Properties predicted by machine learning

ML-r2SCAN+rVV10 shifted to the HSE06 gap run on potassium triiodide (KI3) (#62) finished: predicted absorption edge offset above E_g = 0.106 eV
ML-r2SCAN+rVV10 shifted to the HSE06 gap run on HgSc7Br12 (R-3) finished: predicted absorption edge offset above E_g = 0.083 eV
ML-r2SCAN+rVV10 shifted to the HSE06 gap run on CsCuUSe3 (#63) finished: predicted absorption edge offset above E_g = 0.260 eV
ML-r2SCAN+rVV10 shifted to the HSE06 gap run on BiRb2Te4Br (#62) finished: predicted absorption edge offset above E_g = 0.242 eV
ML-r2SCAN+rVV10 shifted to the HSE06 gap run on CaSnTe2 (#185) finished: predicted absorption edge offset above E_g = 0.168 eV
ML-r2SCAN shifted to the HSE06 gap run on Rb3P3Se4S2O27 (#19) finished: predicted absorption edge offset above E_g = 0.134 eV
ML-r2SCAN shifted to the HSE06 gap run on CdCrS2 (#160) finished: predicted absorption edge offset above E_g = 0.522 eV
ML-r2SCAN+rVV10 shifted to the HSE06 gap run on Cd7Se4S3 (P1) finished: predicted absorption edge offset above E_g = 0.050 eV
ML-r2SCAN+rVV10 shifted to the HSE06 gap run on H6OBr2Cl2 (#12) finished: predicted absorption edge offset above E_g = 0.148 eV
ML-r2SCAN+U shifted to the HSE06 gap run on LiBaMgFeSi4O12 (#5) finished: predicted absorption edge offset above E_g = 0.043 eV
ML-r2SCAN+rVV10 shifted to the HSE06 gap run on Cs3Y3HfS8 (#166) finished: predicted absorption edge offset above E_g = 0.394 eV
ML-r2SCAN shifted to the HSE06 gap run on La3(SeO3)4F (#173) finished: predicted absorption edge offset above E_g = 0.045 eV